According to ML-DFT-r2SCAN, the La2Tm3Si4 (11-3) surface (P2_1/c) has a surface energy γ of 1.24 J/m².

At the ML-DFT-r2SCAN level, the BiRhS2 (01-18) surface (R-3m) shows a surface energy γ of 0.57 J/m².

At the ML-DFT-r2SCAN level, the SmCrCoSi2 (103) surface (P4/nmm) shows a surface energy γ of 1.67 J/m².

According to ML-DFT-r2SCAN, the (041) surface of Zr3AlTa5 (Cmcm) has a surface energy γ of 2.18 J/m².

At the ML-DFT-r2SCAN level, the Cu3FeS4 (100) surface (P-43m) shows a surface energy γ of 0.47 J/m².

At the ML-r2SCAN+rVV10 level, the GaHf3N2 (10-10) surface (P6_3/mmc) shows a surface energy γ of 1.97 J/m².

At the ML-DFT-r2SCAN level, the Ba3CaMg4Al3CuSn8 (11-22) surface (P-6m2) shows a surface energy γ of 0.62 J/m².

At the ML-r2SCAN+rVV10 level, the (103) surface of C16H19IO3S (P-1) shows a surface energy γ of 0.10 J/m².